Estimates from a network trained on simulations for materials that may not exist (not simulated directly):

Calculations on an amorphous SiO₂/HfO₂ stack with an oxide layer whose cations are 75% lithium and 25% scandium with ML-r2SCAN meta-GGA (remark: a learned potential made the glass; this method failed a lab check; the HfO2 is largely crystalline) yield a threshold voltage shift ΔVth of -0.72 V.
With ML-r2SCAN meta-GGA, we obtain for C₁₃H₁₀Cl₂O₃S (space group P1̄) a modulus of elasticity in shear of 4.6 GPa.
Calculations on a-SiO₂–Ta₂O₅–Y₂O₃ (94.2 mol% SiO₂, 3.2 mol% Ta₂O₅, 2.6 mol% Y₂O₃) with ML-r2SCAN meta-GGA (remark: a learned potential made the glass) yield a ΔE_form of -3.0 eV per atom.
Calculations on the MgTaN (110) surface (space group P4/nmm) with ML-DFT (PBEsol) yield a work function of 3.6 eV.
Calculations on Sc₈V₅Zn₂Fe₈ (space group C2) with ML-r²SCAN, quasi-harmonic to first order yield a r²SCAN orientation-averaged coefficient of linear thermal expansion at 300 K of 10 ppm/K.
With ML-r2SCAN meta-GGA, we obtain for PrNb₂Ge₂ (space group I4/mmm) a modulus of elasticity in shear of 59 GPa.
Calculations on CuSnSbS₃ (space group P1̄) with ML-r2SCAN meta-GGA yield a CBM effective mass of 0.5 m_e.
With ML-HSE06 + spin-orbit coupling, we obtain for the Ge₀.₆₂₅Si₀.₃₇₅/Si₀.₇₁₈₇₅Ge₀.₁₅₆₂₅Sn₀.₁₂₅ interface (substrate: Si(001)) (remark: this method failed a lab check) a CBO (second layer relative to the first layer) of -0.2 eV.
Calculations on BiAl0.75Sc0.25O3/SrHf0.25Sn0.75O3 on LaScO3(001) with an ML model of a dielectric-dependent hybrid + spin-orbit coupling (remark: this method failed a lab check) yield a CBO (second layer relative to the first layer) of 1.1 eV.
With ML-r2SCAN meta-GGA, we obtain for the ZnTaCo₆ (331) surface (space group Fm3̄m) a surface energy γ of 2.4 J/m^2.
With ML-r2SCAN meta-GGA, we obtain for Cs5SnP3 (space group C2/m) an ion-clamped dielectric constant (r²SCAN) of 5.9.
With ML-r²SCAN+rVV10 with HSE06 band edges, we obtain for a Mg(0001) coating on lithium metasilicate-type Li₂SiO₃(100) a Schottky barrier height for electrons of 2.5 eV.
With ML-r2SCAN meta-GGA, we obtain for MgHg3As16 (space group C2/m) a valence-band hole effective mass of 0.5 m_e.
Calculations on Sr3Ga6Sn4Ge2 (space group P63) with ML-r2SCAN meta-GGA yield a modulus of elasticity in shear of 26 GPa.
With ML-r2SCAN meta-GGA, we obtain for amorphous Si67W27Fe6 oxynitride with 45% N (remark: a learned potential made the glass) an ε(0) of 9.
Calculations on a Ru(0001) coating on orthorhombic perovskite-type YAlO₃(010) with ML-r²SCAN+rVV10 with HSE06 band edges yield a Schottky barrier height for electrons of 4.0 eV.
Calculations on a-Ta₂O₅–PbO–SiO₂ (55 mol% Ta₂O₅, 32.6 mol% PbO, 12.4 mol% SiO₂) with ML-r²SCAN with HSE06's shift (remark: a learned potential made the glass; this method failed a lab check) yield a predicted Tauc optical gap of 4.4 eV.
Calculations on a-Si₁₅As₃₄S₅₁ (at.%) with ML-r²SCAN+D3 (remark: a learned potential made the glass) yield a ΔE_form of -0.3 eV per atom.
With ML-r²SCAN on a learned potential's paths, we obtain for V_Ni migration in γ-Ni (path: the easiest) a migration barrier of 1.2 eV.
With ML-r²SCAN+rVV10, we obtain for a-Ta₂O₅–TiO₂–SiO₂ (68.1 mol% Ta₂O₅, 28.6 mol% TiO₂, 3.4 mol% SiO₂) (remark: a learned potential made the glass) a density ρ of 6.9 g/cm3.
With ML-r2SCAN meta-GGA, we obtain for the HfSiO₄–Ir interface, interfacial oxygen 4.5 nm⁻² (remark: a learned potential made the glass; this method failed a lab check) an effective workfunction Φ_eff of 5.9 eV.
Calculations on the β-Al₁.₂₅In₀.₅Ga₀.₂₅O₃/β-InGaO₃ interface (substrate: β-Al₀.₅In₀.₂₅Ga₁.₂₅O₃(010)) with an ML model of a dielectric-dependent hybrid + spin-orbit coupling (remark: this method failed a lab check) yield a CBO (second layer relative to the first layer) of -1.2 eV.
With ML-r2SCAN meta-GGA, we obtain for Al₃Zr (space group P4/mmm) a ρ(300 K) of 10 micro-ohm cm.
With ML-r²SCAN+rVV10, we obtain for a Na(110) coating on anti-anatase-type Mo₂N(101) (remark: this method failed a lab check) an ideal work of separation (W_sep) of 1.3 J/m^2.
With an ML model of a dielectric-dependent hybrid + spin-orbit coupling, we obtain for β-Ga2O3/β-Al0.75In0.5Ga0.75O3 on β-In0.5Ga1.5O3(−201) (remark: this method failed a lab check) a VBO (first layer relative to the second layer) of -0.1 eV.
Calculations on BAs(001) with a ScNi overlayer with ML-r2SCAN meta-GGA yield an interfacial energy of -0.2 J/m^2.
Calculations on β-Ga₂O₃(001) with a VIr overlayer with ML-r²SCAN with HSE06 band edges (remark: this method failed a lab check) yield a Schottky barrier height for electrons of 0.2 eV.
Calculations on the CsYSc₂Te₄ (011̄2) surface (space group R3m) with ML-r2SCAN meta-GGA yield a surface energy γ of 0.4 J/m^2.
Calculations on the Ca₄C₃S (001) surface (space group P1̄) with ML-r2SCAN meta-GGA yield a ΔE_ads(OH) at the r²SCAN level of -2.4 eV.
Calculations on Fe7AlO12 (space group P-1) with ML-r2SCAN meta-GGA yield an isotope-pure κph at T = 300 K, averaged over directions (BTE, r2SCAN) of 10 W m⁻¹ K⁻¹.
Calculations on amorphous Ge9Sb11S80 with ML-r²SCAN with HSE06's shift (remark: a learned potential made the glass; this method failed a lab check) yield a predicted Tauc optical gap of 2.1 eV.
Calculations on the Nb(110)/PbS(110) interface with ML-r²SCAN+rVV10 with HSE06 band edges (remark: this method failed a lab check) yield a Schottky barrier height for electrons of -0.2 eV.